Estimates, from a fitted model

# ML-estimated elastic constant C12 [GPa]; ML-estimated highest zone-center phonon frequency [cm⁻¹]
PdAg3Hf: 105, 195
ZnGe: 38.3, 229
Tc2Pr2O7: 117, 726
HfSr2O4: 72, 681
Mn3.3Sn0.7 (P63/mmc): 53, 253
sodium hexafluoroplatinate (Na2PtF6): 26.4, 616
ZnSb2: 29.6, 208
Mo5GeB2: 163, 554